ML-r²SCAN with HSE06 band edges gives Y2C on ZnSe(001) (remark: this method failed a lab check) an n-type Schottky barrier height of 0.3 eV.
ML-r²SCAN with HSE06 band edges predicts that Lu3Si5 on c-BN(001) (remark: this method failed a lab check) has an n-type Schottky barrier height of 3.3 eV.